Learned estimates of DFT results (not first-principles results)

CaMgS$_{2}$ (11$\bar{2}$0) (P3m1); ML-r2SCAN+rVV10; ionization potential: 5.55 eV
Y$_{2}$MgTe$_{4}$ (0001) (R$\bar{3}$m); ML-r2SCAN+rVV10; ionization potential: 6.19 eV
gadolinium vanadate (150) (Cmcm); ML-r²SCAN; ionization potential: 7.20 eV
Lu$_{2}$AsPS$_{8}$ (123) (I$\bar{4}$); ML-r²SCAN; ionization potential: 6.12 eV
Fr$_{2}$PdH$_{4}$ (310) (P4$_{2}$/mnm); ML-r2SCAN+rVV10; ionization potential: 4.15 eV
NaZnPO$_{4}$·H$_{2}$O (110) (Pna2$_{1}$); ML-r2SCAN+rVV10; ionization potential: 6.34 eV
MnCrVO$_{4}$ (101) (Imma); ML-r2SCAN+U; ionization potential: 3.50 eV
CaNi$_{2}$O$_{4}$ (100) (C2/m); ML-r2SCAN+U; ionization potential: 3.64 eV